At the ML-r2SCAN0 level, F6 Li3 Tl1 [R3] shows an E_f of -2.73 eV/atom.

According to ML-r2SCAN+U, La1 O3 V1 [Pc] has an E_f of -3.26 eV/atom.

According to ML-DFT-r2SCAN, KPdVO4 [P4122] has an E_f of -1.86 eV/atom.

According to ML-DFT-PBEsol, Hf2 Mn1 Zn3 [P6_3/mmc] has an E_f of -0.19 eV/atom.

According to ML-r2SCAN+U, BaNb2O6 [P-1] has an E_f of -3.13 eV/atom.

At the ML-r2SCAN+rVV10 level, Ag1 Al18 In2 Sb1 Sr24 [Iba2] shows an E_f of -0.34 eV/atom.

At the ML-r2SCAN+rVV10 level, Cs3 In1 Sb2 [P2_1/c] shows an E_f of -0.58 eV/atom.

According to ML-r2SCAN+rVV10, C14H10Ag2V2O9 [C2/c] has an E_f of -0.62 eV/atom.

At the ML-r2SCAN+rVV10 level, Bi6 Sn1 Zn5 [P31c] shows an E_f of 0.09 eV/atom.

According to ML-DFT-r2SCAN, Be2 Cd1 Hg1 Te4 [I-4] has an E_f of -0.40 eV/atom.

According to ML-DFT-r2SCAN, Al1 La2 N5 W1 [P4/nmm] has an E_f of -1.29 eV/atom.

According to ML-DFT-r2SCAN, Au1 La2 Pd3 Sb4 [P-4m2] has an E_f of -0.86 eV/atom.